Estimated by a model fitted to DFT

1. 3C-SiC, diffusion of interstitial indium, singly positive: ML-predicted r2SCAN migration barrier 2.14 eV